Formula; Space group; Case; Functional; VBM depth below vacuum [eV]
BaSrNb2O7(011) surface; Immm; from the bulk band edges; ML-hybrid DFT (HSE06); 6.94